Machine-learning estimates, not calculations

crystal  method  remark  result
rock salt-structured VC (110) covered by TiN (001)  ML-r2SCAN+rVV10  this method has passed no lab check, and failed one on pairs that react  ideal work of separation (W_sep) 2.68 J/m^2
Fm-3m HfN (100)/Pbam Y4C5 (010)  ML-r2SCAN+rVV10  -  separation work 2.47 J/m^2
P-6m2 WC (11-20)/Immm LiC (101)  ML-r2SCAN+rVV10  this method failed a lab check: work of separation  separation work 1.76 J/m^2
Fm-3m NdSe (100)/P6_3/mmc Sr (10-10)  ML-r2SCAN+rVV10  -  separation work 0.78 J/m^2
P6/mmm AlB2 (0001)/F-43m ZnTe (111)B  ML-r2SCAN+rVV10  this method failed a lab check: work of separation  separation work 0.51 J/m^2
R-3m RbSmS2 (10-14)/P4_2/mnm FeGa3 (101)  ML-r2SCAN+rVV10  -  separation work 1.04 J/m^2
Fd-3m LiGa(111) on Pnma Co2Si(101)  ML-r2SCAN+rVV10  -  separation work 2.31 J/m^2
P63/mmc Co(0001) on I4/mmm WSi2(101)  ML-r2SCAN+rVV10  -  separation work 4.3 J/m^2
Fm-3m Co2FeAl (100)/R-3m Ba3Nb2O8 (01-12)  ML-r2SCAN+rVV10  this method failed a lab check: work of separation  separation work 0.95 J/m^2
Cmcm ScGe (010)/F-43m CuBr (110)  ML-r2SCAN+rVV10  this method failed a lab check: work of separation  separation work 1.12 J/m^2
thortveitite-structured Sc2Si2O7 (110) covered by Mg (0001)  ML-r2SCAN+rVV10  this method failed a lab check: a work of adhesion's change between two substrates  ideal work of separation (W_sep) 0.64 J/m^2
P6/mmm YCu5 (0001)/Pbcn V2C (010)  ML-r2SCAN+rVV10  -  separation work 3.57 J/m^2
delafossite-structured PdCoO2 (01−12) covered by Na (110)  ML-r2SCAN+rVV10  this method has passed no lab check, and failed one on pairs that react  ideal work of separation (W_sep) 1.45 J/m^2
C2/m Ni3Sn4 (100)/P6/mmm BaAg5 (11-21)  ML-r2SCAN+rVV10  -  separation work 1.97 J/m^2
R-3m RbSmO2 (10-11)/P6_3mc BeO (10-10)  ML-r2SCAN+rVV10  -  separation work 0.27 J/m^2
Pnma AlO2H(100) on R-3c GaF3(11-20)  ML-r2SCAN+rVV10  -  separation work 1.72 J/m^2
Fm-3m Fe3Al(100) on Pmn21 WTe2(001)  ML-r2SCAN+rVV10  -  separation work 1.24 J/m^2
R-3m Bi (01-12)/Pnma SrZnO2 (101)  ML-r2SCAN+rVV10  this method failed a lab check: work of separation  separation work 0.67 J/m^2
Im-3m Cr (100)/Cmce Ga (111)  ML-r2SCAN+rVV10  -  separation work 3.12 J/m^2
I4/m Zr5Te4(110) on Cmcm CaAg(001)  ML-r2SCAN+rVV10  -  separation work 1.07 J/m^2
Im-3m Cr (100)/I4/mcm CuAl2 (101)  ML-r2SCAN+rVV10  -  separation work 3.04 J/m^2
Pmmn Cu3Ge (001)/I4/mmm WSi2 (001)  ML-r2SCAN+rVV10  -  separation work 2.66 J/m^2
Pm-3m FeCo (110)/Pm-3m Ti3AlN (110)  ML-r2SCAN+rVV10  -  separation work 4.69 J/m^2
Fm-3m NbN (100)/Pm-3n V3Si (100)  ML-r2SCAN+rVV10  -  separation work 3.09 J/m^2